Neural-network predictions for known or invented materials (not first-principles results):

With ML-r2SCAN+rVV10 with HSE06 band edges, we obtain for Pt(111) on Y2Si2O7(110) (thortveitite structure) an electron injection barrier of 3.32 eV.

With ML-r2SCAN+rVV10 with HSE06 band edges, we obtain for a CuPd (110) coating on zircon-type scandium phosphate (100) an electron injection barrier of 2.39 eV.

Calculations on a CuZn (110) coating on rhombohedral perovskite-type lanthanum aluminate (10−14) with ML-r2SCAN+rVV10 with HSE06 band edges yield an electron injection barrier of 1.58 eV.

Calculations on a scandium (0001) coating on zircon-type zirconium silicate (101) with ML-r2SCAN+rVV10 with HSE06 band edges yield an electron injection barrier of 1.59 eV.

With ML-r2SCAN+rVV10 with HSE06 band edges, we obtain for a Pt3Sn (111) coating on X2 oxyorthosilicate-type yttrium orthosilicate (001) an electron injection barrier of 3.88 eV.

Calculations on a CuAu (101) coating on scheelite-type barium tungstate (001) with ML-r2SCAN+rVV10 with HSE06 band edges yield an electron injection barrier of 2.45 eV.

Calculations on a magnesium (0001) coating on wolframite-type magnesium tungstate (010) with ML-r2SCAN+rVV10 with HSE06 band edges yield an electron injection barrier of 0.39 eV.

With ML-r2SCAN+rVV10 with HSE06 band edges, we obtain for a gold (001) coating on monazite-type lanthanum phosphate (001) an electron injection barrier of 3.89 eV.

With ML-r2SCAN+rVV10 with HSE06 band edges, we obtain for Zr(0001) on CaF2(110) (fluorite structure) an electron injection barrier of 2.75 eV.

With ML-r2SCAN+rVV10 with HSE06 band edges, we obtain for a nickel (111) coating on orthorhombic perovskite-type calcium titanate (100) an electron injection barrier of 0.24 eV.

With ML-r2SCAN+rVV10 with HSE06 band edges, we obtain for a nickel (001) coating on antifluorite-type lithium oxide (111) an electron injection barrier of 4.33 eV.

With ML-r2SCAN+rVV10 with HSE06 band edges, we obtain for a Cu3Au (111) coating on rhombohedral perovskite-type lanthanum aluminate (10−10) an electron injection barrier of 2.04 eV.